# A fitted model's guesses for possibly hypothetical materials (not calculations)

CoKO₂ [No. 194]; ML-r2SCAN+U; elastic stiffness constant C12 78 GPa
PrRu4P12 [Im-3]; ML-r2SCAN; elastic stiffness constant C12 100 GPa
Mn₂Ca₂C₂O [No. 12]; ML-r2SCAN; elastic stiffness constant C12 61 GPa
Mg3MnPd2Ga3 [P-62m]; ML-r2SCAN; elastic stiffness constant C12 67 GPa
Hg₉Mg₃Hf₂Ba₂Se₁₈ [No. 36]; ML-r2SCAN+rVV10; elastic stiffness constant C12 31 GPa
Pt₂Mg₄CaSr [No. 38]; ML-r2SCAN; elastic stiffness constant C12 41 GPa
Sc₂Y₃ [No. 15]; ML-r2SCAN; elastic stiffness constant C12 26 GPa
Pt₂U₂NpBaO₁₁ [No. 65]; ML-r2SCAN+U; elastic stiffness constant C12 86 GPa
Pt₃Ag₄InZn₃Ca₃Sr [No. 139]; ML-r2SCAN; elastic stiffness constant C12 55 GPa
Li₂GeS₂Se [No. 160]; ML-r2SCAN+rVV10; elastic stiffness constant C12 27 GPa
InAu₄Sc₃ [No. 123]; ML-r2SCAN; elastic stiffness constant C12 79 GPa
SiGeSb₄S₉ [No. 2]; ML-r2SCAN+rVV10; elastic stiffness constant C12 10 GPa
Nb₂InBaN₅ [No. 194]; ML-r2SCAN; elastic stiffness constant C12 124 GPa
AuAgSe₄ [No. 13]; ML-r2SCAN+rVV10; elastic stiffness constant C12 30 GPa
AlGaZnTi [No. 44]; ML-r2SCAN; elastic stiffness constant C12 75 GPa
V₂TiBaO₈ [No. 12]; ML-r2SCAN+U; elastic stiffness constant C12 41 GPa
Nb3Te4S2 [C2/m]; ML-r2SCAN+rVV10; elastic stiffness constant C12 18 GPa
Al₂Y₅N [No. 140]; ML-r2SCAN; elastic stiffness constant C12 35 GPa
NiBa₂Sb [No. 62]; ML-r2SCAN+rVV10; elastic stiffness constant C12 22 GPa
InZn₃Au₄Ba₂ [No. 115]; ML-r2SCAN; elastic stiffness constant C12 39 GPa
Rh₅NiY₆ [No. 65]; ML-r2SCAN; elastic stiffness constant C12 85 GPa
Au₃SnAg₁₅Cu₅F₁₆ [No. 2]; ML-r2SCAN; elastic stiffness constant C12 67 GPa
C₁₆H₂₀NaO₁₂P₂ [No. 2]; ML-r2SCAN+rVV10; elastic stiffness constant C12 15 GPa
Ga5Cu5As6P4Pd5 [P-62m]; ML-r2SCAN; elastic stiffness constant C12 93 GPa